Surrogate-model predictions for materials that may not exist.

With ML-r2SCAN with HSE06 band edges, we obtain for I on O's site in Bi3(TeO6)(BO3) (P63) (in the growth that favours it most) (remark: further charges may be stable) a ΔHf (EF = E_VBM + Eg/2) of 3.08 eV.
Calculations on a (112)-oriented surface of Ba₃Cu₂O₅ (Immm, no. 71) (from the bulk band edges) with ML-HSE06 hybrid DFT yield an ionization energy of 4.65 eV.
Calculations on C10H12La2O16 (P21/c) with ML-r2SCAN+rVV10 yield a CBM effective mass of 8.6 m₀.
Calculations on Mg₂TaNi₆ (Fm3̄m, no. 225) with ML-r2SCAN meta-GGA yield a ΔHf of -0.17 eV/atom.
With ML-r2SCAN+rVV10 with HSE06 band edges, we obtain for the ZrO₂ (110) (Fm3̄m)/Mg₄Nb₂O₉ (0001) (P3̄c1) interface a valence band offset of ZrO₂ with respect to Mg₄Nb₂O₉ of 0.77 eV.
With ML-r2SCAN meta-GGA, we obtain for Sc₄Sb₃Au (P4/mmm, no. 123) a shear modulus G of 34.9 GPa.
With ML-r2SCAN meta-GGA, we obtain for the (30-31) surface of CuGe (P6/mmm) a surface formation energy of 0.81 J m⁻².
With ML-r2SCAN+rVV10 with HSE06 band edges, we obtain for monolayer SnS on Nb2CS2 (remark: this method failed a lab check) an n-SBH of 1.90 eV.
Calculations on CrGe₂O₆ (P4₂/mnm, no. 136) with ML-r2SCAN+U (remark: without LO-TO splitting) yield an ω_max(Γ) of 832 cm-1.
With ML-r2SCAN+rVV10 with HSE06 band edges, we obtain for I4/mcm W2B(101) on Pna21 BeSiN2(010) (remark: this method failed a lab check) an n-SBH of 3.22 eV.
Calculations on In₃Ga₃Ag₆Te₄S₈ (Ibam, no. 72) with ML-r2SCAN+rVV10 yield a bulk elastic modulus of 48.8 GPa.
Calculations on LiAl(NbO₄)F (P1̄, no. 2) with ML-r2SCAN meta-GGA yield an estimated E_gap of 4.42 eV.